# ML estimates for real and hypothetical materials (not simulated directly)

ML-r2SCAN meta-GGA run on triclinic Lu1 Ru17 Zr1 (space group P1) finished: magnitude of the spin polarisation P at the Fermi energy = 1.5 %
ML-r2SCAN meta-GGA run on rhombohedral Al2 Ni4 O12 Te1 Y1 (space group R3) finished: magnitude of the spin polarisation P at the Fermi energy = 100.0 %